Neural-network predictions for known or invented materials

When Hf2Sc6Ag3Pd27 (space group P4/mmm) is calculated with ML-r²SCAN, the electronic DOS at the Fermi energy is 0.478 per eV per atom. We ran ML-r²SCAN on La2Nb3BRh6 (space group Pm) and found that its electronic DOS at the Fermi energy is 0.565 per eV per atom. We ran ML-r²SCAN on Zr3Ba2B5 (space group C2) and found that its electronic DOS at the Fermi energy is 0.485 per eV per atom. We ran ML-r²SCAN on Au10Pb3Pd12CuZn3 (space group C2/c) and found that its electronic DOS at the Fermi energy is 0.318 per eV per atom. We ran ML-r2SCAN+rVV10 on GaSn8Te4S3 (space group R-3m) and found that its electronic DOS at the Fermi energy is 0.287 per eV per atom. We ran ML-r²SCAN on SrCuPF (space group P4/nmm) and found that its electronic DOS at the Fermi energy is 0.331 per eV per atom. When AlZr4W3 (space group Immm) is calculated with ML-r²SCAN, the electronic DOS at the Fermi energy is 0.72 per eV per atom. When AgIrTl2 (space group Cmcm) is calculated with ML-r²SCAN, the electronic DOS at the Fermi energy is 0.377 per eV per atom. We ran ML-r²SCAN on Zr2Cu4Bi5 (space group I4/mmm) and found that its electronic DOS at the Fermi energy is 0.327 per eV per atom. When TiZn4 (space group I4/m) is calculated with ML-r²SCAN, the electronic DOS at the Fermi energy is 0.424 per eV per atom. We ran ML-r²SCAN on Co8Th3Si12 (space group Cmcm) and found that its electronic DOS at the Fermi energy is 0.316 per eV per atom. We ran ML-r²SCAN on AuPdYMg (space group P-62m) and found that its electronic DOS at the Fermi energy is 0.594 per eV per atom. We ran ML-r²SCAN on Ru8Si2B (space group C2/m) and found that its electronic DOS at the Fermi energy is 0.74 per eV per atom. We ran ML-r²SCAN on In2La3Ba (space group Pmm2) and found that its electronic DOS at the Fermi energy is 0.72 per eV per atom. We ran ML-r²SCAN on CuCo4Hf (space group F-43m) and found that its electronic DOS at the Fermi energy is 1.07 per eV per atom. We ran ML-r²SCAN on Rh3NiBa2Sb4 (space group P-4m2) and found that its electronic DOS at the Fermi energy is 0.628 per eV per atom.